Estimated by a model fitted to DFT

h-BN (space group P6$_3$/mmc), vacancy on the B sublattice neighboring a Mg atom occupying a B lattice site; estimated HSE06 (remark: shallow levels aren't counted); ε(-1/-2) − E$_v$: 3.75 eV
diamond cubic Si (space group Fd$\bar{3}$m), Zn substitutional neighboring an Au substitutional; ML-HSE06 (remark: shallow levels aren't counted); ε(0/-1) − E$_v$: 0.38 eV
2H-MoS$_2$, interstitial Fe neighboring an Y atom occupying a Mo lattice site; surrogate HSE06 (remark: shallow levels aren't counted); ε(+1/0) − E$_v$: 0.15 eV
bixbyite In$_2$O$_3$, Se atom occupying an O lattice site neighboring a C atom occupying an In lattice site; estimated HSE06 (remark: shallow levels aren't counted); ε(+3/+1) − E$_v$: 1.27 eV